Surrogate-model predictions

When In on Zr's site next to Mg on Zr's site in monoclinic ZrO2 [P21/c] is calculated with estimated HSE06 hybrid DFT, the binding energy (positive if they attract) (between neutral defects) is 0.89 eV. We ran ML-HSE06 hybrid DFT on a B–F defect pair (B_Si–F_i) in Hf1 O4 Si1 [I4_1/amd] and found that its binding energy (positive if they attract) (B_Si(0) + F_i(0) → B_Si–F_i(0)) is 1.77 eV.